1. B₃K₂Na₃ (I4/mmm): ML-PBEsol + spin-orbit coupling bulk resistivity at room temperature 13.9 micro-ohm cm